Machine-learning estimates, not calculations

Within ML-r²SCAN+rVV10, FeNi(101) on TiH2(101) is found to have a work of separation of 3.14 J/m2.
Hf(0001)/α-MoB-type WB(112) was studied in ML-r²SCAN+rVV10 (remark: this method has passed no lab check, and failed one on pairs that react), where its work of separation equals 4.76 J/m2.
Within ML-r²SCAN+rVV10, Fd-3m YPt2(100) on Pnma ZrPtGe(100) is found to have a work of separation of 3.74 J/m2.
Within ML-r²SCAN+rVV10, Bi2Ir2O7(100) on NbGa3(112) is found to have a work of separation of 2.64 J/m2.
Within ML-r²SCAN+rVV10, Sn(100) on B-ended W2B(001) (CuAl2 structure) (remark: this method has passed no lab check, and failed one on pairs that react) is found to have a work of separation of 1.73 J/m2.
CoAl(110)/Mn5Si3-type Ti5Si3(10−10) was studied in ML-r²SCAN+rVV10 (remark: this method has passed no lab check, and failed one on pairs that react), where its work of separation equals 4.09 J/m2.
Pd3Sn(110) on Dy2O2Te(103) was studied in ML-r²SCAN+rVV10 (remark: this method failed a lab check: work of separation), where its work of separation equals 1.52 J/m2.
I-42d MgSiAs2(101) on I41/amd Mg2NF(001) was studied in ML-r²SCAN+rVV10, where its work of separation equals 0.85 J/m2.